# Values estimated by a neural network for real and hypothetical materials

[ML-DFT-r2SCAN] intermetallic Ca₂Cu₂Au(211) [Immm]: work function = 3.10 eV
[ML-r2SCAN+rVV10 with HSE06 band edges] Te₂O₅(100)/PtS₂(0001) heterointerface: valence offset (film less substrate) = -2.59 eV
[ML-r2SCAN with HSE06 band edges] Y₅ScN₆ (yttrium scandium nitride) [C2/m], point defect Mn_Sc (remark: further charges may be stable): transition level above valence band (+1/0) = 0.55 eV
[ML-HSE06+SOC] Cd₀.₃₇₅Zn₀.₆₂₅Se/In₀.₄₃₇₅Al₀.₅₆₂₅As₀.₃₁₂₅P₀.₁₈₇₅Sb₀.₅ heterostructure on a (001) InSb substrate (remark: this method failed a lab check): electron barrier from the first layer into the second = 0.51 eV
[ML-DFT-r2SCAN] intermetallic TaPd₂Pt₈ [C2/m]: shear modulus = 79 GPa
[ML-DFT-HSE06] amorphous Al₀.₄₈Y₀.₃₂Si₀.₂O₁.₆ (remark: a learned potential made the glass): predicted gap with tail states = 5.47 eV
[ML-r2SCAN+U, with HSE06's ε∞] Ho6SeSO14 [Imm2]: static permittivity = 13.9
[ML-DFT-r2SCAN] Sb₃AsS₆ [Pmn2₁]: electronic permittivity by r2SCAN = 11.0
[ML-DFT-r2SCAN] intermetallic Mn₁₇Ru₁₂ [I-43m]: plasma frequency = 1.64 eV
[ML-DFT-r2SCAN] lithium dihydrogen phosphate (LiH₂PO₄) [P-1], at 300 K: isotopically pure lattice thermal conductivity = 2.79 W/(m K)
[ML-DFT-r2SCAN] intermetallic ThIrGa(10-10) [P-62m]: surface energy = 1.53 J/m2
[ML-r2SCAN+rVV10] Ca₄P₂Te [I4/mmm], (P_Ca + Ca_P) defect complex, charge: 0: energy to exchange two nearby atoms = 5.59 eV